Estimated by a model fitted to DFT

## cubic diamond (C), Pt at a C site paired with interstitial Fe
ML-HSE06 results
reaction energy gain for Pt_C(-1) + Fe_i(+1) → Pt_C–Fe_i(0): 3.73 eV

## bixbyite Sc2O3, one C atom in an interstitial position as a nearest neighbour of a single N atom replacing O
surrogate HSE06 results
remark: shallow levels aren't counted
ε(+5/+3) referenced to the valence band edge: 0.37 eV

## cuprite Cu2O, Na on Cu's site next to Si on Cu's site
surrogate HSE06 results
binding energy associated with Na_Cu(0) + Si_Cu(-1) → Na_Cu–Si_Cu(-1): 0.2 eV

## α-Al2O3, first-neighbour pair formed by a single P atom replacing Al and a single F atom replacing O
ML-predicted HSE06 results
remark: shallow levels aren't counted
+1/-1 charge-state transition energy above the VBM: 5.6 eV

## monoclinic ZrO2 (P21/c), Sn substituting for Zr next to Y on the Zr site
ML-HSE06 results
remark: shallow levels aren't counted
transition level below conduction band (+1/0): 4.85 eV

## BN (F-43m), Br migration by the interstitial mechanism, zinc-blende, charge +1
surrogate r2SCAN results
kinetic barrier to long-range diffusion: 2.58 eV

## 4H-SiC, Ag_C-B_C pair
ML-estimated HSE06 results
charge-conserving binding energy for Ag_C(+1) + B_C(-1) → Ag_C–B_C(0): 1.27 eV

## wurtzite BeO, K at a Be site paired with Si on the Be site
surrogate HSE06 results
remark: shallow levels aren't counted
position of the -1/-3 level above the VBM: 8.81 eV

## hafnon, HfSiO4, W on Hf's site next to Zn on Si's site
surrogate HSE06 results
remark: shallow levels aren't counted
position of the +1/0 level above the VBM: 0.9 eV

## Hf0.5Zr0.5O2 in hafnia's polar orthorhombic form, with Hf and Zr in alternate (001) planes, first-neighbour pair formed by Cu at a site normally held by Hf and the La-on-Zr substitution
ML-HSE06 results
remark: shallow levels aren't counted
thermodynamic -1/-2 level above the valence band: 1.42 eV

## wurtzite GaN, first-neighbour pair formed by a single P atom replacing N and the Y-on-Ga substitution
surrogate HSE06 results
remark: shallow levels aren't counted
+5/+4 level, VBM-referenced: 0.04 eV

## β-Ga2O3 (C2/m), Cu-on-Ga substitution in the first coordination shell of P substituting for Ga
surrogate HSE06 results
charge-neutral pair binding energy: 4.67 eV

## rutile SnO2, Mn_Sn substitution paired with a carbon interstitial
ML-estimated HSE06 results
binding energy (positive if they attract) (Mn_Sn(0) + C_i(+4) → Mn_Sn–C_i(+4)): 0.87 eV

## monoclinic HfO2, extra, interstitial H atom beside Cd on the Hf site
ML-predicted HSE06 results
charge-conserving binding energy for Cd_Hf(0) + H_i(+1) → Cd_Hf–H_i(+1): 0.46 eV

## bixbyite In2O3 (Ia-3), Mn at an interstitial site adjacent to a single Ca atom replacing In
ML-HSE06 results
association energy for Ca_In(-1) + Mn_i(+1) → Ca_In–Mn_i(0): 0.82 eV

## wurtzite AlN (P63mc), one Fe atom in an interstitial position immediately neighbouring substitutional Si on the Al site
ML-estimated HSE06 results
binding energy of the neutral pair: 0.61 eV